Machine-learning estimates, not calculations

## zinc-blende InP, Ga on the In sublattice and Cd occupying one In site side by side
ML-predicted HSE06 results
energy released by the reaction Cd_In(-1) + Ga_In(0) → Cd_In–Ga_In(-1): 0.01 eV

## HfZrO4 (Pc), Si at a site normally held by Zr and a single Fe interstitial side by side, an ordered alloy
ML-predicted HSE06 results
binding energy (positive if they attract) (Fermi level at the host's own trapped hole's level): 0.77 eV

## bulk 2H-WSe2, C on W's site next to Ti on W's site
ML-predicted HSE06 results
stabilization energy of the pair in C_W(-1) + Ti_W(-1) → C_W–Ti_W(-2): 0.33 eV

## 2H-MoS2, nearest-neighbor pair of substitutional oxygen on the sulfur sublattice and substitutional sodium on the molybdenum sublattice
estimated HSE06 results
reaction energy gain for Na_Mo(-3) + O_S(0) → Na_Mo–O_S(-3): 0.76 eV